Surrogate-model predictions

GaN (gallium mononitride), interstitial hydrogen next to interstitial vanadium
functional: ML-predicted HSE
E_bind for H_i′ + vanadium_i^• → (H_i–vanadium_i)^× (> 0 is attractive): 1.6 eV